Estimates, from a fitted model

For each compound: ML-estimated average atomic volume [Å³ per atom]; ML-estimated θ_D [kelvin]
Ni11H5IF2: 9.9 336
CeGe2Al2: 22 295
BaLu2ZnO5: 13.5 370
Ga0.99Cd0.01Sb0.99Se0.01: 29 264
Rb6Ti4Ge9O29: 14.3 435
LaMnS2FO6: 13.7 350
AsH6C3S2Br2Ge: 16.4 177
BaV2SO8: 13.3 363
Ho2PtFe4O10: 11.6 444
YTa2Nb16Ag3: 18.4 271
La2Si4GeN6: 13.8 534
EuMo2: 20 240
CsTiPt6: 18.3 216
Sr1.6Mn0.4YbReO6: 13.1 388
BaZrSi2O7: 14.0 474
Ag2Mo3SeS8: 19.1 247
Ca2Ni5Si8O22F2: 11.1 618
CuH4AsO5F (No. 14): 9.8 391
RbLiY2Cl8: 27 206
K3Ag0.98V0.02O: 31 193
BaBi2S4: 27 188
La3Y6AgIr5: 24 189
VAgF3: 12.9 293
RbAg2F3: 17.7 186
NaScZn2Cl2O3: 17.0 315
NiH12TeO10 (No. 15): 8.4 402
Li3YF6: 10.7 484
ZrAuSb2: 22 220
RbLiAs2O6: 14.6 342
Y20Ru11: 24 233
Tm2SnCu2: 20 262
Ca3H2Mg: 23 375